Approximate values from a learned model for possibly hypothetical materials (not first-principles results):

1. cubic ordered In0.2Al0.8Ni in #229: ML-r2SCAN universal anisotropy index 1.88
2. YbPtAl in P-6m2: ML-r2SCAN universal anisotropy index 0.58
3. rhombohedral Hf2GaC in #160: ML-r2SCAN universal anisotropy index 0.089
4. La4RuSn2 in C2/m: ML-r2SCAN universal anisotropy index 0.77
5. hexagonal Sc8CrNi2As4 in #174: ML-r2SCAN universal anisotropy index 0.148
6. monoclinic Sc4AsPSe2 in #10: ML-r2SCAN universal anisotropy index 0.41
7. monoclinic YAu6Al in #12: ML-r2SCAN universal anisotropy index 2.35
8. monoclinic TlAuI3 in #14: ML-r2SCAN+rVV10 universal anisotropy index 1.01
9. hexagonal Ca5La5Zn8Pd2 in #174: ML-r2SCAN universal anisotropy index 0.34
10. cubic Y5CoIr2 in #229: ML-r2SCAN+rVV10 universal anisotropy index 0.42
11. SrPt2SnGe in P4/nmm: ML-r2SCAN universal anisotropy index 0.98
12. tetragonal RbFeAs in #129: ML-r2SCAN+rVV10 universal anisotropy index 1.78
13. tetragonal NiPdF4 in #88: ML-r2SCAN+U universal anisotropy index 2.16
14. tetragonal IrPtP in #129: ML-r2SCAN universal anisotropy index 2.53
15. Ti7Mn8MoPd8Rh8 in R-3m: ML-r2SCAN universal anisotropy index 0.49
16. tetragonal Ag4Sn in #87: ML-r2SCAN universal anisotropy index 2.14
17. triclinic Na5AlAg2Ru2F20 in #1: ML-r2SCAN universal anisotropy index 1.24
18. monoclinic CsCaSe3 in #5: ML-r2SCAN+rVV10 universal anisotropy index 1.30
19. orthorhombic MgFeAg4 in #51: ML-r2SCAN universal anisotropy index 1.48
20. tetragonal Ba3CaMn2O8 in #99: ML-r2SCAN+U universal anisotropy index 0.57
21. tetragonal Sc7Zn in #123: ML-r2SCAN universal anisotropy index 1.30
22. Y5Mn10B9 in Pm: ML-r2SCAN universal anisotropy index 0.254
23. trigonal ScCo2Rh3 in #164: ML-r2SCAN universal anisotropy index 0.36
24. Y3Al4Ge2 in C2/m: ML-r2SCAN universal anisotropy index 0.40